Surrogate-model predictions

Formula & Functional & Remark & Work of separation [J/m²] \\
\hline
film of Pm$\bar{3}$m RuAl(111) on Fm$\bar{3}$m GeTe(111) & estimated r2SCAN+rVV10 & this method failed a lab check: work of separation & 3.34 \\
Co(0001)/ε-TaN-type TaN(10$\bar{1}$1) interface & estimated r2SCAN+rVV10 & this method has passed no lab check, and failed one on pairs that react & 3.46 \\
F-43m InP(110) on Pnma PrScO3(001) & estimated r2SCAN+rVV10 & - & 1.25 \\
Fm-3m Co2MnGa(111) on Cmcm TiSi2(001) & estimated r2SCAN+rVV10 & - & 4.27 \\
Pnma CaH2(011) on R-3m Ba3Nb2O8(01-12) & estimated r2SCAN+rVV10 & - & 0.98 \\
Pa-3 PdSb2(100) on Pnnm PtGe2(110) & estimated r2SCAN+rVV10 & - & 1.13 \\
Fm-3m LaMg3(100) on P4/nmm WO3(001) & estimated r2SCAN+rVV10 & this method failed a lab check: work of separation & 3.32 \\
film of I4$_{1}$/amd Mo$_{2}$N(001) on F$\bar{4}$3m LuNiSb(110) & estimated r2SCAN+rVV10 & this method failed a lab check: work of separation & 2.4 \\
film of I4/mmm In(101) on I$\bar{4}$2d CuInS$_{2}$(101) & estimated r2SCAN+rVV10 & this method failed a lab check: work of separation & 0.83 \\
film of R$\bar{3}$m AgScO$_{2}$(0001) on P$\bar{3}$1m PbSb$_{2}$O$_{6}$(11$\bar{2}$0) & estimated r2SCAN+rVV10 & - & 1.1 \\
Cu$_{3}$Au(111)/Y-terminated YB$_{2}$(11$\bar{2}$1) interface & estimated r2SCAN+rVV10 & this method has passed no lab check, and failed one on pairs that react & 2.33 \\
film of I$\bar{4}$3d Th$_{3}$P$_{4}$(110) on Fm$\bar{3}$m GeTe(100) & estimated r2SCAN+rVV10 & - & 1.02 \\
Pm-3m YbHg(110) on Fm-3m TiC(100) & estimated r2SCAN+rVV10 & - & 2.05 \\
film of R$\bar{3}$c Ga$_{2}$O$_{3}$(0001) on Cmcm BaPdS$_{2}$(110) & estimated r2SCAN+rVV10 & - & 1.06 \\
film of P4/mmm BaNb$_{7}$O$_{9}$(001) on P6$_{3}$/mmc Ti(10$\bar{1}$0) & estimated r2SCAN+rVV10 & - & 2.93 \\
film of Fm$\bar{3}$m LaH$_{2}$(110) on P4$_{2}$/mnm RuO$_{2}$(100) & estimated r2SCAN+rVV10 & - & 3.74 \\